ML-DFT-r2SCAN gives NdMg20CoPd7 (Pm-3m) a shear modulus G of 28.9 GPa.
ML-r²SCAN+rVV10 predicts that Ba5Ga6O15 (P-3m1) has a shear modulus G of 40.3 GPa.
ML-DFT-r2SCAN gives NaZnGeAs2 (P-1) a shear modulus G of 20.1 GPa.
ML-DFT-PBEsol gives PbThO4 (P4/mmm) a shear modulus G of 62 GPa.
ML-DFT-r2SCAN predicts that MgRuRhGe (F-43m) has a shear modulus G of 102 GPa.
ML-DFT-r2SCAN predicts that SrCe2Zn4Si2Ni9 (I41/amd) has a shear modulus G of 46.3 GPa.
ML-r²SCAN+rVV10 predicts that Au16Cd7TcSi8Te8Se24 (Cm) has a shear modulus G of 13.5 GPa.
ML-r²SCAN+rVV10 predicts that Ir3InFe (Pm-3m) has a shear modulus G of 110 GPa.